Throughout this document, values are a machine-learned model's estimates of what the named functional would produce, not calculations or measurements. Some random noise has been added.

Evaluating the neutral-interstitial binding energy for the dopant-decorated vacancy C3V in Si after capturing an interstitial Mn atom with estimated DFT-HSE06 gives 2.7 eV.
Within estimated DFT-HSE06, the binding energy Eb for neutral defects (positive means attraction) for C on O's site next to Se on O's site in α-Al2O3 (R-3c) comes to 1.2 eV.
In the estimated DFT-r2SCAN description of an interstitial Pd atom at the buried interface of Yb (fcc)-covered Si(100) (remark: an idealized interface), the interface segregation energy (lowest-energy interface site minus semiconductor bulk site) is -3.0 eV.
With the estimated DFT-HSE06 functional, the binding energy (neutral defects, positive = bound) for an interstitial cobalt atom paired with a substitutional phosphorus impurity in α-Ge works out to about 0.89 eV.
For Mo(110) bonded to ZrN(110) with 0.92 ML of B in between (remark: this method has passed no lab check, and failed one on pairs that react), the relaxed work of separation (cost per unit area of detaching the film, with the impurity on the more favourable face) expected from estimated r2SCAN+rVV10 is about 4.5 J m-2.
Based on estimated DFT-HSE06, the Eb (neutral pair from neutral constituents, isolated defects minus complex) for the Sn–Pt complex (Sn_Si–Ptᵢ) in zinc-blende SiGe (F4̄3m, alloy in an ordered configuration) is estimated at 0.6 eV.
We report the estimated DFT-r2SCAN segregation energy for the Re (hcp)/Si(111) interface with the As-on-Si substitution (remark: an idealized interface) as -0.5 eV.
Our estimated DFT-r2SCAN estimate of the relaxed work of separation (impurity left on the energetically preferred surface) for the Ta(110)-on-N-terminated Ta2N(-12-11) interface carrying 3.9 Cr atoms per square nanometre (remark: not checked against measurements) is 4.1 J m-2.
In the case of a defect pair of a Sn-for-Si substitution and a C-site vacancy (Sn_Si–V_C) in 4H-SiC, the pair binding energy for neutral pair from neutral constituents (positive if bound) from estimated DFT-HSE06 is 2.29 eV.
What does estimated DFT-HSE06 give for the binding energy (positive if they attract) (between neutral defects) of the silver-boron pair (Ag<sub>i</sub>–B<sub>Si</sub>) in 4H-carborundum (P6<sub>3</sub>mc, No. 186)? 4.67 eV.
